# Predictions of a model fitted to DFT for materials that may not exist (not simulated directly)

We ran ML-RPBE on a Ru$_{15}$Ge$_4$(310) slab (I$\bar{4}$3d) and found that its E$_{ad}$ of H using RPBE is -0.59 eV. We ran an ML model of the study of adsorption in HSE06+D4 (starting from r2SCAN's structures) on the (100) surface of Sr2Rh3Bi2 (I213) and found that its H adsorption energy (HSE06+D4) is -0.67 eV. When an Y$_5$Sc$_5$Au$_2$Se$_8$(310) slab (I4/m) is calculated with an ML model of the study of adsorption in HSE06+D4 (starting from r2SCAN's structures), the S adsorption energy (HSE06+D4) is -2.25 eV. When a BaNi$_2$N$_4$(131) slab (Cmmm) is calculated with an ML model of the study of adsorption in HSE06 (starting from r2SCAN's structures), the E$_{ad}$ of H using HSE06 is -0.50 eV. When a Ti$_2$Sb(110) slab (P4$_2$/mnm) is calculated with ML-RPBE, the E$_{ad}$ of O using RPBE is -3.12 eV. When an InWSi$_3$(001) slab (Cmcm) is calculated with ML-RPBE, the E$_{ad}$ of O using RPBE is -0.48 eV. We ran ML-RPBE on the (0001) surface of BiGa2Te2 (P63/mmc) and found that its E$_{ads}$ of COOH (RPBE) is 0.91 eV. When the (001) surface of CaTa2Hf2O6 (P4/mmm) is calculated with ML-RPBE, the E$_{ads}$ of CH$_3$ (RPBE) is 0.32 eV. We ran ML-RPBE on a Zn$_3$AgO$_4$(100) slab (Pm$\bar{3}$m) and found that its E$_{ad}$ of S using RPBE is 0.55 eV. When the (110) surface of Ce3S4 (I-43d) is calculated with ML-RPBE, the E$_{ad}$ of N using RPBE is -1.46 eV. When a LiCuP(102) slab (P4/nmm) is calculated with an ML model of the study of adsorption in HSE06 (starting from r2SCAN's structures), the E$_{ad}$ of H using HSE06 is -0.48 eV. When a Sc$_3$B$_4$(011) slab (Immm) is calculated with ML-RPBE, the E$_{ad}$ of H using RPBE is -1.03 eV. We ran ML-DFT (r2SCAN) on a Ca$_2$FeO$_4$(310) slab (Fd$\bar{3}$m) and found that its E$_{ad}$ of F using r²SCAN is -0.45 eV. We ran ML-RPBE on a Pd$_5$Al$_2$Si(010) slab (Pbam) and found that its E$_{ads}$ of CO (RPBE) is -0.68 eV. We ran an ML model of the study of adsorption in HSE06+D4 (starting from r2SCAN's structures) on a MgZn$_8$CuSb(011) slab (Immm) and found that its S adsorption energy (HSE06+D4) is -1.31 eV. We ran ML-RPBE on an InZr$_4$Se$_8$(0001) slab (R$\bar{3}$m) and found that its E$_{ad}$ of N using RPBE is 1.22 eV. We ran ML-DFT (r2SCAN) on the (110) face of cadmium germanium phosphide (CdGeP$_2$) (I$\bar{4}$2d) and found that its energy of adsorption of COOH (r²SCAN meta-GGA) is -0.55 eV. When the (001) surface of NiGe14Si17 (Pm) is calculated with ML-RPBE, the E$_{ad}$ of O using RPBE is -0.38 eV. We ran an ML model of the study of adsorption in HSE06 (starting from r2SCAN's structures) on the (001) surface of La2Ti3O9 (P21/m) and found that its E$_{ad}$ of F using HSE06 is 1.38 eV. When the (121) surface of Sr6PbPO2 (Cmcm) is calculated with ML-RPBE, the E$_{ad}$ of N using RPBE is -0.08 eV. We ran an ML model of the study of adsorption in HSE06 (starting from r2SCAN's structures) on the (100) surface of TiS (Fm-3m) and found that its E$_{ad}$ of H using HSE06 is 0.29 eV. We ran ML-RPBE on a FeNbCo$_4$(111) slab (F$\bar{4}$3m) and found that its E$_{ads}$ of CO (RPBE) is -1.66 eV. When the (011) surface of ThFeCo4 (Amm2) is calculated with ML-RPBE, the E$_{ad}$ of H using RPBE is -0.63 eV. We ran ML-RPBE on an Ir$_2$CuGa(311) slab (Fm$\bar{3}$m) and found that its E$_{ads}$ of OH (RPBE) is 0.05 eV.